Estimated by a model fitted to DFT

Within ML-r2SCAN+rVV10, a pyrite-type RuTe2 (110)/cubic CdTe (110) junction is found to have a work of interfacial separation of 0.8 J/m^2.

Within ML-r2SCAN+rVV10, a L10 NbIr (100)/trigonal La2O3 (0001) junction (remark: this method failed a lab check: work of separation) is found to have a work of interfacial separation of 1.81 J/m^2.

a monoclinic CuAl (10-1)/tetragonal CuAu (101) junction was studied in ML-r2SCAN+rVV10, where its work of interfacial separation equals 2.77 J/m^2.

a cubic HfN (100)/ε-GaSe (0001) junction was studied in ML-r2SCAN+rVV10 (remark: this method failed a lab check: work of separation), where its work of interfacial separation equals 1.02 J/m^2.

a cubic SrMg (110)/tetragonal CuGaS2 (101) junction was studied in ML-r2SCAN+rVV10 (remark: this method failed a lab check: work of separation), where its work of interfacial separation equals 1.8 J/m^2.

Fd-3m ZnCr2O4(111) on P63/mmc K3Sb(0001) was studied in ML-r2SCAN+rVV10, where its work of interfacial separation equals 1.42 J/m^2.

an orthorhombic Zr2Se (110)/fcc Pb (100) junction was studied in ML-r2SCAN+rVV10, where its work of interfacial separation equals 2.08 J/m^2.

a cubic RuAl (110)/cubic CoAl (110) junction was studied in ML-r2SCAN+rVV10, where its work of interfacial separation equals 4.19 J/m^2.

a tetragonal W2B (001)/C15 NdPt2 (110) junction was studied in ML-r2SCAN+rVV10, where its work of interfacial separation equals 4.34 J/m^2.

Within ML-r2SCAN+rVV10, an orthorhombic LaScO3 (001)/sulvanite-type Cu3VSe4 (110) junction is found to have a work of interfacial separation of 0.89 J/m^2.

Within ML-r2SCAN+rVV10, Pm-3m MgAg(110) on Pnma Co2Si(100) is found to have a work of interfacial separation of 2.7 J/m^2.

Within ML-r2SCAN+rVV10, a hexagonal NbSe2 (0001)/monoclinic Nb2Se (001) junction is found to have a work of interfacial separation of 0.92 J/m^2.